These calculated values have been blurred a little, so none is exact

[approximate HSE06] HfZrO4, interstitially diffusing Au, q = +3, ordered ferroelectric (remark: r2SCAN's barrier changed by +0.33 eV from the smaller supercell to the larger, so it may not be converged in the cell's size): hopping barrier for long-range diffusion (along [1 0 0]) = 2.17 eV
[approximate r2SCAN] α-Al2O3, mobile interstitial As, q = -1: hopping barrier for long-range diffusion (in all three dimensions) = 1.13 eV
[approximate HSE06] ZrSiO4, O-site C with an adjacent O vacancy carrying total charge 0, zircon-type (remark: In r2SCAN a form with the empty site further from the guest, or the host further rearranged, lies up to 0.8 eV below the lowest compact form): diffusion barrier (along [1 0 0]) = 1.77 eV
[approximate r2SCAN meta-GGA] tetragonal stannous oxide in P4/nmm, no. 129, interstitial vanadium diffusion, +2 charge state, unpaired electrons: 3: migration energy barrier Em parallel to the (0 0 1) plane = 1.51 eV
[approximate r2SCAN] WS2 in P63/mmc, migration of interstitial manganese, bulk 2H, charge +2, unpaired electrons: 5: rate-limiting migration barrier (within the (0 0 1) plane) = 0.86 eV
[approximate r2SCAN] GeO2 in P42/mnm, mobile interstitial P in the +3 charge state, rutile: migration enthalpy (in all three dimensions) = 3.02 eV
[approximate r2SCAN] TaN in P-6m2, vacancy-assisted Mn on Ta sites (with V_Ta), WC-type: migration barrier (within the (0 0 1) plane) = 3.24 eV
[approximate r2SCAN] Ga2O3 in C2/m, interstitial Ge atoms in the +4 charge state, β-phase (remark: In r2SCAN a form with the displaced host atom further from the guest, or the host further rearranged, lies up to 0.1 eV below the lowest compact form): kinetic barrier to long-range diffusion (along [0 0 1]) = 1.34 eV
[approximate HSE06] ZrO2, interstitial Sn [0], monoclinic: migration barrier (along [1 0 1]) = 1.73 eV
[approximate r2SCAN] GaN in P63mc, interstitial Co atoms in charge state +1, wurtzite, unpaired electrons: 2: migration barrier (within the (0 0 1) plane) = 0.45 eV
[approximate DFT (r2SCAN)] rock-salt MgO, interstitial vanadium diffusion, q = +3, unpaired electrons: 2 (remark: In r2SCAN a form with the displaced host atom further from the guest, or the host further rearranged, lies up to 0.7 eV below the lowest compact form): migration barrier (in all three dimensions) = 0.57 eV
[approximate r2SCAN] SiGe, diffusing C interstitials, q = 0, ordered zinc-blende: hopping barrier for long-range diffusion (in all three dimensions) = 1.02 eV
[approximate r2SCAN] BAs, -2 state of the Ti_B-V_B pair, zinc-blende (remark: In r2SCAN, at the lowest form, the triplet lies only +0.22 eV from the closed shell before it relaxes, and it has a path only in the smaller cell): kinetic barrier to long-range diffusion (in all three dimensions) = 3.91 eV
[approximate HSE06] Ge, B interstitial carrying total charge +1, diamond-cubic: migration barrier (in all three dimensions) = 0.43 eV
[approximate HSE06] InP, diffusing Cu interstitials with charge +1, zinc-blende: migration energy (in all three dimensions) = 0.82 eV
[approximate r2SCAN] ZnS in F-43m, interstitial Hf atom [+4], zinc-blende (remark: In r2SCAN a form with the displaced host atom further from the guest, or the host further rearranged, lies up to 0.3 eV below the lowest compact form): hopping barrier for long-range diffusion (in all three dimensions) = 0.83 eV
[approximate r2SCAN] orthorhombic Si2N2O, Mn_int [+2], unpaired electrons: 5: rate-limiting migration barrier (along [0 0 1]) = 1.1 eV
[approximate r2SCAN] ZnTe in F-43m, -1 state of Au_int, zinc-blende: diffusion barrier (in all three dimensions) = 0.64 eV
[approximate r2SCAN] silicon, interstitial Be atom, q = +2 (remark: The lowest form's or the saddle's largest moves, in the smaller cell and then in HSE06, add up to over 0.8 Å, so HSE06's value is less sure): migration barrier (in all three dimensions) = 0.04 eV
[approximate HSE06] TiO2 in P42/mnm, He_int [0], rutile: hopping barrier for long-range diffusion (along [0 0 1]) = 0.35 eV
[approximate r2SCAN] Y2O3, Be(i) in charge state +2, bixbyite: long-range migration barrier (in all three dimensions) = 1.73 eV
[approximate r2SCAN] LaAlO3 in R-3c, Au migration by the interstitial mechanism, rhombohedral, charge +3: migration energy (in all three dimensions) = 3.35 eV
[approximate r2SCAN] BN in F-43m, Be migration by the interstitial mechanism, zinc-blende, charge +2: diffusion barrier (in all three dimensions) = 1.88 eV
[approximate HSE06] SiC, -1 state of interstitial Au atoms, 4H: migration barrier (within the (0 0 1) plane) = 1.31 eV
[approximate r2SCAN] wurtzite AlN, interstitially diffusing P [-1]: long-range migration barrier (in all three dimensions) = 1.22 eV
[approximate r2SCAN] Mo in Im-3m, vacancy-mediated Al_Mo (V_Mo partner), bcc: migration barrier (in all three dimensions) = 1.28 eV
[approximate HSE06] HfO2 in Pca21, Cu migration by the interstitial mechanism, polar orthorhombic, charge +2, unpaired electrons: 1: migration barrier (along [0 0 1]) = 2.69 eV
[approximate r2SCAN] GaAs, Zr interstitial in charge state +1, zinc-blende, unpaired electrons: 3 (remark: If the spin changes on the way, to 1 unpaired electrons, the barrier in r2SCAN could be as low as 1.26 eV): migration barrier (in all three dimensions) = 2.39 eV
[approximate r2SCAN] rutile SnO2, mobile interstitial Ru with charge +2 (remark: At the highest saddle the closed shell isn't the lowest electronic state; If the spin changes on the way, to 2 unpaired electrons, the barrier in r2SCAN could be as low as 1.88 eV): activation energy for migration (in all three dimensions) = 2.87 eV
[approximate r2SCAN] HfSiO4 in I41/amd, Be interstitial in the +2 charge state, zircon-type: migration energy (along [0 0 1]) = 0.15 eV
[approximate HSE06] Sc2O3, Y_Sc-V_Sc pair in the -3 charge state, bixbyite: migration barrier (along [1 1 -1]) = 2.93 eV
[approximate r2SCAN] rhombohedral YOF, Ti on interstitial sites with charge +4 (remark: r2SCAN's barrier changed by +0.55 eV from the smaller supercell to the larger, so it may not be converged in the cell's size; In r2SCAN a form with the displaced host atom further from the guest, or the host further rearranged, lies up to 0.8 eV below the lowest compact form; In r2SCAN the search met a form with two or more host atoms on other elements' sites, 3.5 eV under the path's top; The r2SCAN search in 96 sites also met a path whose top is at only about 2.0 eV): migration barrier (within the (0 0 1) plane) = 3.13 eV